Approximate values from a learned model (not simulated directly):

- Pd5V8 [F-43m]: ML-r²SCAN enthalpy of formation -0.12 eV/atom
- KLi3Te2 [No. 12], (001) surface: ML-r2SCAN+rVV10 ionization energy 3.28 eV
- MoO2B4 [Immm], (150) surface: ML-r²SCAN surface energy σ 1.16 J/m²
- SiO2(111) (α-cristobalite structure)–Zn(0001) interface: ML-r2SCAN+rVV10 with HSE06 band edges φBn 4.68 eV
- amorphous Sn0.62Ga0.18In0.13W0.07O1.915: ML-r2SCAN with HSE06's shift (remark: a learned potential made the glass; this method failed a lab check) estimated Tauc gap energy ET 2.78 eV
- AlO4SiTl [No. 161]: ML-DD-r2SCANH with spin-orbit coupling estimated band gap 6.70 eV
- amorphous Ge8Se76Si16: ML-HSE (remark: a learned potential made the glass) estimated gap without tail states 2.54 eV
- CoSi2(111) contact to 1L GaTe: ML-r2SCAN+rVV10 unrelaxed W_sep 0.33 J/m²
- AsGa2Sb [No. 26]: ML-r2SCAN+rVV10 modulus of rigidity 38.8 GPa
- P-3m1 CaZn2P2(0001) with a Pnma NaMgF3(010) overlayer: ML-r2SCAN+rVV10 (remark: this method failed a lab check) work per unit area to separate the interface into two free surfaces 0.65 J/m²
- amorphous SiBZrOxNy (Si:B:Zr = 86:7:7, O:N = 19:81): ML-r2SCAN+rVV10 (remark: a learned potential made the glass) formation energy -1.40 eV/atom
- AuSb5Sn4 [No. 139], (103) surface: an ML model of the study of adsorption in HSE06 (starting from r2SCAN's structures) adsorption energy E_ads of C at the HSE06 level 4.34 eV
- CuLi4Zr2 [No. 166]: ML-r²SCAN modulus of rigidity 21.6 GPa
- Al4As4SeZn [No. 160], Vac_As defect: ML-r2SCAN with HSE06 band edges (remark: further charges may be stable) E(+/0) - E_VBM 1.29 eV
- amorphous WSiBOxNy (W:Si:B = 58:36:6, O:N = 58:42): ML-r²SCAN (remark: a learned potential made the glass) εs 11.6
- LiO6PaU [No. 60]: ML-HSE ε∞ 4.37
- AlGaS5Sr2 [No. 36], (061) surface: ML-RPBE ΔE_H (RPBE) 0.81 eV
- MgSe2Zn [No. 122], substitutional vanadium on the Mg site: ML-DD-RSH-CAM (remark: further charges may be stable) E(+/0) - E_VBM 1.84 eV
- amorphous Se94Sc6 oxynitride with 15% N: an ML model of a learned potential mass density (ρ) 3.77 g/cm3
- KLuMg6Se4S4 [P-3m1], Al on Mg's site: ML-r2SCAN+rVV10 with HSE06 band edges (remark: further charges may be stable) E(+/0) - E_VBM 2.98 eV
- Ca6GaY [No. 123]: ML-r²SCAN compression modulus 23.3 GPa
- CaO4Sb2 [No. 135], (110) surface: ML-r²SCAN surface energy σ 0.34 J/m²
- KMgF3 [Pnma], (010) surface, from the bulk band edges: ML-HSE ionization energy 8.73 eV
- WPd2 [Immm], (100) surface: ML-r²SCAN work function φ 5.03 eV